Crystal	Symmetry	System	Method	Result
tetragonal RhZnAl4	No. 141	(112) surface	ML-DFT-r2SCAN	adsorption energy E_ads of H at the r2SCAN level -0.4 eV
Cu3Sn4	C2/m	(110) surface	ML-DFT-r2SCAN	adsorption energy E_ads of O at the r2SCAN level 0.6 eV
cubic Fe9Ni7	No. 221	(110) surface	ML-DFT-r2SCAN	adsorption energy E_ads of O at the r2SCAN level -1.1 eV
Ni4Ge3Si	P21/m	(20-1) surface	ML-RPBE	DFT-RPBE OH adsorption energy -0.5 eV
trigonal MnCo2Sn2	No. 164	(10-10) surface	ML-DFT-r2SCAN	adsorption energy E_ads of O at the r2SCAN level -0.4 eV
orthorhombic IrGa	No. 62	(011) surface	ML-DFT-r2SCAN	r2SCAN-calculated adsorption energy E_ads for CO -2.0 eV
MgPt2Ge	Cmcm	(130) surface	ML-RPBE	C adsorption energy (RPBE) 3.3 eV
TaFe6Al5	Immm	(001) surface	ML-DFT-r2SCAN	adsorption energy E_ads of S at the r2SCAN level -2.4 eV